Rough figures, taken from calculations and perturbed at random.

We report the approximate r2SCAN+rVV10 with HSE06 band edges barrier height for holes going from MoSTe to Mo₀.₇₅W₀.₂₅Se₂ for Mo₀.₇₅W₀.₂₅Se₂/MoSTe bilayer (remark: this method failed a lab check: barrier for holes) as about 0.30 eV.
System: PtSeTe/Mo₀.₅W₀.₅Se₂ bilayer (remark: this method failed a lab check: barrier for holes); functional: approximate r2SCAN+rVV10 with HSE06 band edges; barrier height for holes going from Mo₀.₅W₀.₅Se₂ to PtSeTe: about -0.32 eV.
For the barrier height for holes going from HfSSe to Mo₀.₅W₀.₅S₂ for Mo₀.₅W₀.₅S₂/HfSSe bilayer (remark: this method failed a lab check: barrier for holes), the approximate r2SCAN+rVV10 with HSE06 band edges value is about -0.20 eV.
The value we adopt for the approximate r2SCAN+rVV10 with HSE06 band edges barrier height for holes going from ZrSeS to HfSeS of HfSeS/ZrSeS bilayer (remark: this method failed a lab check: barrier for holes) is about 0.06 eV.
For a system consisting of SrFI/SnS bilayer (remark: this method failed a lab check: barrier for holes), the approximate r2SCAN+rVV10 with HSE06 band edges barrier height for holes going from SnS to SrFI is 2.8 eV.
The short answer is that the approximate r2SCAN+rVV10 with HSE06 band edges barrier height for holes going from MoTe₂ to ZrSSe for ZrSSe/MoTe₂ bilayer (remark: unreliable, as it has next to no gap; this method failed a lab check: barrier for holes) is 0.81 eV.
